Properties predicted by machine learning for known or invented materials:

the In₀.₆₈₇₅Ga₀.₃₁₂₅As₀.₄₃₇₅P₀.₅₆₂₅/In₀.₈₇₅Al₀.₁₂₅P interface on a (110) InP substrate was studied in ML-HSE06 with spin–orbit coupling (remark: this method failed a lab check), where its VBO (In₀.₆₈₇₅Ga₀.₃₁₂₅As₀.₄₃₇₅P₀.₅₆₂₅ relative to In₀.₈₇₅Al₀.₁₂₅P) equals 0.29 eV.
A neutral arsenic vacancy defect (Vac_As) in La₄AsSe₂I (I4/mmm) (arsenic-rich environment) was studied in ML-r²SCAN, where its formation enthalpy equals 4.46 eV.
Within ML-r²SCAN, RhSb deposited on AlGaN₂(0001) is found to have an interfacial energy of 1.76 J m⁻².
Within ML-r²SCAN, Hf₂Au deposited on InGaAs₂(001) is found to have an interfacial energy of 0.15 J m⁻².
Within ML-HSE06, C6H10N3O11P2Tb (C2/c) (remark: 4f levels left out) is found to have a predicted VBM–CBM gap of 5.22 eV.
Tungsten vacancy (Vac_W) diffusion in W₅MgCo₂ (I4/mcm) (path: the easiest) was studied in ML-r2SCAN on a learned potential's paths, where its migration barrier equals 2.08 eV.
Within ML-r²SCAN, the (10-10) facet of CInO₃ (P6₃cm) (from the bulk band edges) is found to have a valence band maximum below the vacuum level of 6.57 eV.
In8Ga3AlAs12 (I-4) was studied in ML-HSEsol, where its predicted VBM–CBM gap equals 0.75 eV.
ZrTi3O8 (P2/c) was studied in ML-r²SCAN, where its electronic dielectric permittivity ε_el (r2SCAN meta-GGA) equals 6.12.
Rb₂CuAgH₄ (Fddd) was studied in ML-r²SCAN, where its hole effective mass m_p* equals 1.59 m₀.
Fddd Sc2Se3(001) on R3m BaTiO3(11-20) was studied in ML-r2SCAN+rVV10 with HSE06 band edges, where its VBO (Sc₂Se₃ relative to BaTiO₃) equals 2.49 eV.
Within ML-HSE06, a substitutional Nd impurity at the Sn site in monoclinic Bi3InSn2Se8 (C2/m, no. 12) (remark: further charges may be stable; 4f levels left out) is found to have an ε(1+/0) − E_v of 0.64 eV.
Within ML-r2SCAN with HSE06 band edges, HfGa3 on N-terminated diamond(001) (remark: this method failed a lab check) is found to have an n-SBH of 3.19 eV.
Within ML-r²SCAN, NiPdBi4 (P21/c) is found to have an intraband plasma frequency of 3.85 eV.
Within ML-r²SCAN, the (111) surface of AlFe (Pm-3m) is found to have a WF of 4.31 eV.
monolayer BiOBr on Rh(111) was studied in ML-r2SCAN+rVV10 with HSE06 band edges (remark: this method failed a lab check), where its n-SBH equals -0.33 eV.
BiScO3 (R-3) was studied in ML-r²SCAN, where its static ε_r equals 19.7.
A barium atom occupying a potassium lattice site (Ba_K) in palmierite (potassium lead sulfate) was studied in ML-r2SCAN with HSE06 band edges (remark: further charges may be stable), where its ε(1+/0) − E_v equals 5.05 eV.
Within ML-DD-RSH-CAM, Mg on La's site in Ca4LaO(BO3)3 (Cm) (remark: further charges may be stable) is found to have an acceptor ionization energy (0/1-) of 2.37 eV.
platinum monobismuthide deposited on silicon(111) was studied in ML-r2SCAN with HSE06 band edges (remark: this method failed a lab check), where its n-SBH equals 0.70 eV.
Within ML-r2SCAN+rVV10, a-TeO₂-Ta₂O₅ (molar ratio 79.5:20.5) (remark: a learned potential made the glass) is found to have a gravimetric density of 6.22 g cm⁻³.
the β-Al₁.₅In₀.₂₅Ga₀.₂₅O₃/β-Al₀.₇₅Ga₁.₂₅O₃ interface on a (−201) β-Al₁.₂₅In₀.₂₅Ga₀.₅O₃ substrate was studied in an ML model of a dielectric-dependent hybrid with spin–orbit coupling (remark: this method failed a lab check), where its VBO (β-Al₁.₅In₀.₂₅Ga₀.₂₅O₃ relative to β-Al₀.₇₅Ga₁.₂₅O₃) equals -0.03 eV.
A carbon atom occupying an oxygen lattice site (C_O) in Au₂O(SeO₃)₂ (Pba2) was studied in ML-HSE06 (remark: further charges may be stable), where its acceptor ionization energy (0/1-) equals 2.23 eV.
A nitrogen atom occupying a germanium lattice site (N_Ge) in Ge₃Si₁₃ (P1) was studied in ML-r2SCAN with HSE06 band edges (remark: further charges may be stable), where its ε(1+/0) − E_v equals 0.13 eV.